Estimated by a model fitted to DFT

formula & theory & remark & W$_{sep}$ [J/m^2] \\
\hline
CrO$_2$ (100) on MgTe (10$\bar{1}$0) & ML-predicted r2SCAN+rVV10 & this method failed a lab check: work of separation & 0.89 \\
Pm-3m NbRh3(111) on P63/mmc WB2(0001) & ML-predicted r2SCAN+rVV10 & - & 5.54 \\